# Neural-network predictions for real and hypothetical materials

Crystal, Symmetry, Case, Theory, IP [eV]
tetragonal MoAl₅GaMg₄O₁₆, "I-4m2, #119", (112) surface, ML-PBEsol, 6.1
tetragonal VLa₃ON₄, "P4/mbm, #127", (101) surface, ML-r2SCAN+rVV10, 3.8
orthorhombic SnGa₂Se₅, "C222₁, #20", (010) surface, ML-r2SCAN+rVV10, 5.9
orthorhombic HgO, "Pnna, #52", (101) surface, ML-r2SCAN+rVV10, 6.2
Sc2GaN3, P1, (112) surface, ML-r2SCAN+rVV10, 4.4
Ag2Cd3P10, R3m, (11-20) surface, ML-r2SCAN, 5.1
orthorhombic Rb₂WO₆Ru, "Pnma, #62", (001) surface, ML-r2SCAN, 3.8
monoclinic V₃LiO₈, "P2₁/m, #11", (012) surface, ML-r2SCAN, 8.2
monoclinic PbCa₃S₄, "C2/m, #12", (110) surface, ML-r2SCAN, 4.9
trigonal W₂LaCsO₈, "P-3m1, #164", (0001) surface, ML-r2SCAN, 6.6
Ga2SiTe, Pmn21, (120) surface, ML-r2SCAN+rVV10, 4.9
orthorhombic Al₂SbAs, "Pmn2₁, #31", (110) surface, ML-r2SCAN+rVV10, 5.3
monoclinic NbScNi₂O₆, "P2₁, #4", (102) surface, ML-r2SCAN+U, 6.2
orthorhombic Nb₃NaO₅F₆, "Pnma, #62", (111) surface, ML-r2SCAN, 8.1
MoO3, Fd-3m, (100) surface, ML-r2SCAN+U, 8.3
Ga5Al15O26, Cmm2, (010) surface, ML-PBEsol, 5.5